Estimates, from a fitted model

Columns: ML-estimated Debye temperature [kelvin]; ML-estimated enthalpy of formation [eV/atom]; ML-estimated thermal conductivity [W/(m K)]
B2I2La = 201, -1.01, 16.0
Ca0.38Sr0.62Pd3P = 227, -0.85, 15.0
Ni2Se3Sn3 = 246, -0.38, 12.4
Li0.255Ag0.045TaS2 = 255, -1.24, 2.31
Au2BaGe2 = 220, -0.51, 25.0
Al5Ba = 376, -0.23, 26.7
orthorhombic Ir2PPd2 [Cmcm] = 243, -0.31, 14.5
TeF0.71O1.29 = 238, -1.42, 1.80
Ba2YCu3Te0.4O6.45 = 343, -2.17, 2.07
SmFe4Co3O12 = 554, -1.85, 5.4
Co2PbY = 269, -0.28, 13.1
Ta2V3.43Si0.57 = 368, -0.24, 10.6
C7Te2Zn2 = 258, 0.22, 7.8
Ca2Sn3N [P6/mmm] = 256, -0.65, 11.9
Ni0.32Pd0.68 = 319, -0.04, 91
orthorhombic GeS5Sm2 [Pbam] = 299, -1.66, 1.26